Formula, Functional, Remark, Young's modulus [GPa]
amorphous AlSiScOx (Al:Si:Sc = 47:30:23), ML-r2SCAN+rVV10, a learned potential made the glass, 111
amorphous Fe80Si13Al7 oxide, ML-r2SCAN+rVV10, a learned potential made the glass, 95
amorphous Si56Al44 oxynitride with 50% N, ML-r2SCAN+rVV10, a learned potential made the glass, 181
amorphous YTaAlOx (Y:Ta:Al = 38:37:25), ML-r2SCAN+rVV10, a learned potential made the glass, 113
"amorphous Sr–Ag–Te (46 at.% Sr, 4 at.% Ag and 50 at.% Te)", ML-r2SCAN+rVV10, a learned potential made the glass, 32
"amorphous B–C (18 at.% B and 82 at.% C, density 3.347 g/cm³)", ML-r2SCAN+rVV10, a learned potential made the glass, 723
"amorphous Ta–H (86 at.% Ta and 14 at.% H, density 2.555 g/cm³)", ML-r2SCAN+rVV10, a learned potential made the glass, 184
"amorphous Co–Ta–Cr (64 at.% Co, 32 at.% Ta and 4 at.% Cr)", ML-DFT-r2SCAN, a learned potential made the glass; the modulus is about 15% above a fully relaxed glass's, 166
"amorphous Mo–Si–C (5 at.% Mo, 31 at.% Si and 64 at.% C, density 2.538 g/cm³)", ML-r2SCAN+rVV10, a learned potential made the glass, 221
amorphous La51Al37Ba12 oxynitride with 32% N, ML-r2SCAN+rVV10, a learned potential made the glass, 80
"amorphous Co–Ni–Ta (72 at.% Co, 16 at.% Ni and 12 at.% Ta)", ML-DFT-r2SCAN, a learned potential made the glass; the modulus is about 15% above a fully relaxed glass's, 163
amorphous Pd75Al25 oxynitride with 49% N, ML-r2SCAN+rVV10, a learned potential made the glass, 79
"amorphous In–Sb–Te (22 at.% In, 72 at.% Sb and 6 at.% Te)", ML-r2SCAN+rVV10, a learned potential made the glass, 36
"amorphous Ge–Te–S (27 at.% Ge, 33 at.% Te and 40 at.% S)", ML-r2SCAN+rVV10, a learned potential made the glass, 18
amorphous Zr79Si14Hf7 oxide, ML-r2SCAN+rVV10, a learned potential made the glass, 130
amorphous Al57Si43 oxynitride with 10% N, ML-r2SCAN+rVV10, a learned potential made the glass, 123
"amorphous CoB (atomic ratio Co:B = 60:40, density 2.504 g/cm³)", ML-r2SCAN+rVV10, a learned potential made the glass, 289
"amorphous tungsten lanthanum silicon oxide (La/(W+La+Si) = 0.13, Si/(W+La+Si) = 0.07)", ML-r2SCAN+rVV10, a learned potential made the glass, 38
amorphous Hf52Al28Ti20 oxide, ML-r2SCAN+rVV10, a learned potential made the glass, 148
amorphous NbZrLaOx (Nb:Zr:La = 38:36:26), ML-r2SCAN+rVV10, a learned potential made the glass, 96
amorphous Zr52Al26Y15Hf7 oxynitride with 18% N, ML-r2SCAN+rVV10, a learned potential made the glass, 141
"amorphous Ga–Ge–Te (22 at.% Ga, 47 at.% Ge and 31 at.% Te)", ML-r2SCAN+rVV10, a learned potential made the glass, 53
"amorphous Hf–Ti–N (47 at.% Hf, 17 at.% Ti and 36 at.% N, density 3.070 g/cm³)", ML-r2SCAN+rVV10, a learned potential made the glass, 258
"amorphous Ge–As–S (13 at.% Ge, 4 at.% As and 83 at.% S)", ML-r2SCAN+rVV10, a learned potential made the glass, 11